# Neural-network predictions for real and hypothetical materials (not simulated directly)

formula & symmetry & case & method & surface formation energy [J/m2] \\
\hline
triclinic CaLaFe3OS6 & P-1 & (001) surface plane & ML-r2SCAN meta-GGA & 0.5 \\